Machine-learning estimates, not calculations

TmMg (100) [Pm-3m]/ZrB₁₂ (111) [Fm-3m] by ML-estimated r²SCAN+rVV10 → work of separation per unit area 4.4 J/m^2